Properties predicted by machine learning (not calculations).

[ML-HSE06] Gd2ZnCuF10 (I-42m, #121): refractive index = 1.50
[ML-r²SCAN] BaCe(PO4)2 (C2/c): estimated minimum direct band gap with spin-orbit coupling = 1.5 eV